Machine-learning estimates, not calculations

With ML-HSE06, we obtain for a nearest-neighbor pair of a nitrogen interstitial and hydrogen at a carbon site in 4H-SiC (P63mc) an energy gain upon H_C(+1) + N_i(+1) → H_C–N_i(+2) of 3.25 eV.
Calculations on a complex of a barium atom occupying a silicon site and a silicon atom occupying a hafnium site in HfSiO4 (I41/amd) with ML-predicted HSE06 yield a pair binding energy (Ba_Si(-1) + Si_Hf(0) → Ba_Si–Si_Hf(-1)) of 1.99 eV.
Calculations on the Ni-on-Zr substitution in the first coordination shell of the Zn_Zr substitutional defect in m-ZrO2 with estimated HSE06 yield an association energy for Ni_Zr(-2) + Zn_Zr(-2) → Ni_Zr–Zn_Zr(-4) of -0.4 eV.
With estimated HSE06, we obtain for a complex of Na replacing a Zn atom and Zr at a Zn site in InGaZnO4 (P2/m) (an ordered alloy) an association energy for Na_Zn(-1) + Zr_Zn(+2) → Na_Zn–Zr_Zn(+1) of 0.82 eV.
Calculations on a nearest-neighbor pair of a Cl interstitial and a Be atom occupying a Ga site in cubic GaAs with ML-estimated HSE06 yield a binding energy (positive if they attract) (between neutral defects) of 1.54 eV.
Calculations on a pair made of As on a lattice site and vanadium at an interstitial site in Si-I with estimated HSE yield a complex binding energy (> 0 is attractive) for As$_\text{Si}^{+}$ + vanadium$_\text{i}^{+}$ → (As$_\text{Si}$–vanadium$_\text{i}$)$^{2+}$ of -0.27 eV.
Calculations on a single Te atom replacing N with Y on the Ga sublattice as its nearest neighbour in wurtzite GaN with surrogate HSE06 yield a binding energy (positive if they attract) (Fermi level at mid-gap) of -0.02 eV.
With ML-HSE06, we obtain for Si on C's site next to interstitial Fe in cubic diamond (C) a binding energy (positive if they attract) (Fermi level at the conduction band's bottom) of 0.77 eV.
Calculations on the first-neighbour pair formed by a single Si atom replacing N and the Y-on-Si substitution in β-Si3N4 with ML-HSE06 yield a binding energy with the Fermi level at the conduction band's bottom of -0.69 eV.
With ML-predicted HSE06, we obtain for Sc on W's site next to Si on Se's site in bulk 2H-WSe2 a binding energy (Fermi level at the conduction band's bottom) of -1.19 eV.
With ML-estimated HSE06, we obtain for the nearest-neighbour configuration of a single N interstitial and In on the Hf sublattice in monoclinic HfO2 (P21/c) a complex binding energy for total charge -2 of -0.11 eV.
With surrogate HSE06, we obtain for an Ag atom occupying a Ca site paired with Si in place of one F atom in fluorite CaF2 a binding energy (positive if they attract) (Ag_Ca(-1) + Si_F(+1) → Ag_Ca–Si_F(0)) of 2.16 eV.